Estimates, from a fitted model

ML-estimated volume per atom [Å³]
LiCu2BAs2H2O10 [C2/c, No. 15] 10.5
Mo5Se8 19.4
Sn2.7In0.3Ru2 18.9
KP2Se7Ta [P21/c, No. 14] 27
Mg3Cu0.4Mn2.6B2O10 9.8
RbEuSiS4 [P212121, No. 19] 26
Pt5S 15.3
barium pyroborate 15.4
Cs0.43K1.57SnCu3F12 14.8
Si3H2OCl12 26
Mn4Tl2CrCl7O4 21
La7Sb11Cl4 29
NbCoAs 13.9
Mo2IrO6 11.2
Ce2Zn [P63/mmc] 29
Sm2RhO4F 13.1